Estimates, from a fitted model

Typical value at room temperature, ML-estimated band-gap energy of Gd2Y2Sb5O10: 1.9 electron-volts

Typical value at room temperature, ML-estimated band-gap energy of EuErAgS₃: 2.6 electron-volts

Typical value at room temperature, ML-estimated band-gap energy of NaYO₂F (Pnma, orthorhombic): 4.7 electron-volts

Typical value at room temperature, ML-estimated band-gap energy of BaBi₂Se₄: 0.51 electron-volts

Typical value at room temperature, ML-estimated band-gap energy of Zn2NF: 3.3 electron-volts

Typical value at room temperature, ML-estimated band-gap energy of KGa0.3Al0.7I4: 3.0 electron-volts

Typical value at room temperature, ML-estimated band-gap energy of Zn0.95Ca0.05O: 3.6 electron-volts

Typical value at room temperature, ML-estimated band-gap energy of Sb₀.₃Bi₀.₇SeI: 0.67 electron-volts

Typical value at room temperature, ML-estimated band-gap energy of Nb2GeTe4: 0.18 electron-volts

Typical value at room temperature, ML-estimated band-gap energy of P2S3 (C2/m): 3.0 electron-volts

Typical value at room temperature, ML-estimated band-gap energy of MnGeSe: 1.6 electron-volts

Typical value at room temperature, ML-estimated band-gap energy of SbAsMnS4: 1.5 electron-volts

Typical value at room temperature, ML-estimated band-gap energy of Cs₂Hg₃Cl₈: 5.3 electron-volts

Typical value at room temperature, ML-estimated band-gap energy of BiRhSO₆: 3.0 electron-volts

Typical value at room temperature, ML-estimated band-gap energy of Na₀.₇₅Li₂.₂₅As: 1.7 electron-volts

Typical value at room temperature, ML-estimated band-gap energy of K₂Pr₂Ti₃O₁₀: 3.3 electron-volts